formula, symmetry, functional, estimated band-gap energy [eV]
Ga2Al2GeO8, C2/m, ML-r2SCAN+U, 3.83
BaLaSn5Pd, P4mm, ML-r2SCAN, 0.00
CaYTi3Si2Ge2, P4/mmm, ML-PBEsol, 0.00
Sc12C5S, C222_1, ML-r2SCAN, 0.00